README: all listed values are machine-learned estimates of what the stated method would give and should not be cited as calculations or measurements. Some random noise has been added.

The ML-r2SCAN+rVV10 prediction for the relaxed separation energy per unit area of the Au(111)/IrO₂(110) (rutile structure) interface with Cl at 2.5 atoms per nm² (remark: this method has passed no lab check, and failed one on pairs that react) is about 1.0 J m⁻².
Our ML-r2SCAN+rVV10 estimate of the impurity-modified work of separation for NiSi₂(110) (fluorite structure) covered first with B at 3.7 atoms per nm² and then with Be(0001) (remark: this method has passed no lab check, and failed one on pairs that react) is about 2.74 J m⁻².
In the ML-r2SCAN description of Cu(111) deposited over H at an areal density of 12.8 nm^-2 on HfGeO₄(001) (scheelite structure) (remark: not checked against measurements), the work of separation is 0.31 J m⁻².
Note on an overlayer of Bi(0001) on Ta-ended TaB₂(0001) (aluminium diboride structure) with S at a dose of 1.1e15 cm^-2 at the buried interface (remark: not checked against measurements): relaxed work of separation (impurity left on the energetically preferred surface) with ML-r2SCAN is about 0.1 J m⁻².
The predicted relaxed work of separation for Cd(0001) in contact with LiTaO₃(112̄0) (lithium niobate structure) across an interface containing N at 1/4 monolayer coverage (remark: not checked against measurements), using ML-r2SCAN, is about 0.5 J m⁻².
Method: ML-r2SCAN+rVV10; property: film-substrate work of separation (including relaxation, with the impurity remaining on the surface where it is more stable); structure: the Au(001)/IrO₂(110) (rutile structure) interface after the addition of S at 0.78 monolayer coverage (remark: this method has passed no lab check, and failed one on pairs that react); value: 1.0 J m⁻².
The ML-r2SCAN functional places the relaxed separation energy per unit area for the Mg(0001)/LaB₆(111) (calcium hexaboride structure) interface after the addition of B at 1/3 monolayer coverage (remark: not checked against measurements) at 1.7 J m⁻².
